Crystal & Space group & Functional & Electron work function [eV] \\
\hline
CuMg$_2$Pd$_3$(01$\bar{1}$2) surface & P$\bar{3}$m1 & ML-DFT (r2SCAN) & 4.24 \\